Compound  Symmetry  Case  Theory  Remark  Result
Sc<sub>3</sub>Cu<sub>4</sub>Ge<sub>4</sub>  Immm  -  ML-r²SCAN  -  modulus of elasticity in shear 78 GPa
HfTi<sub>7</sub>V<sub>6</sub>Bi<sub>3</sub>P<sub>4</sub>  Cm  -  ML-r²SCAN  -  modulus of elasticity in shear 75 GPa
CaPtGa<sub>2</sub>O<sub>5</sub>  C2/m  -  ML-r²SCAN  -  m<sub>h</sub> 1.77 m_0
Rb3Tl2O4  Cmcm  -  ML-r²SCAN  -  m<sub>h</sub> 4.0 m_0
Ti<sub>3</sub>Al(10-10) [P6<sub>3</sub>/mmc]/CaCd<sub>2</sub>P<sub>2</sub>(0001) [P-3m1] Schottky contact  -  -  ML-r²SCAN+rVV10 with HSE06 band edges  this method failed a lab check  electron Schottky barrier 0.65 eV
HfInCuAg<sub>3</sub>F<sub>12</sub>  P-1  -  ML-r²SCAN  -  m<sub>h</sub> 18.6 m_0
Ba<sub>2</sub>MoO<sub>5</sub>  I-4  -  ML-r²SCAN  -  total (electronic + ionic) dielectric constant 12.6
HfSe2  P-3m1  Si on Se's site  ML-HSE06  further charges may be stable  transition level ε(0/−1) measured from the VBM 0.71 eV
SrCaNiLuO<sub>6</sub>  P4<sub>2</sub>/nnm  -  ML-HSE06  -  estimated bandgap energy 0.00 eV
Li<sub>4</sub>BaTe<sub>3</sub>  R-3m  (0001) surface  ML-r²SCAN+rVV10  -  surface formation energy 0.34 J m⁻²
La0.5Y0.5Al0.5In0.5O3/Ba0.5Ca0.5Hf0.25Ti0.75O3 on SrGeO3(001)  -  -  an ML model of a dielectric-dependent hybrid + SOC  this method failed a lab check  conduction band offset of Ba<sub>0.5</sub>Ca<sub>0.5</sub>Hf<sub>0.25</sub>Ti<sub>0.75</sub>O<sub>3</sub> with respect to La<sub>0.5</sub>Y<sub>0.5</sub>Al<sub>0.5</sub>In<sub>0.5</sub>O<sub>3</sub> -2.73 eV
LaRh<sub>2</sub>/Si(001) contact, with Ag segregated at the interface  -  -  ML-r²SCAN  -  interfacial energy -0.52 J m⁻²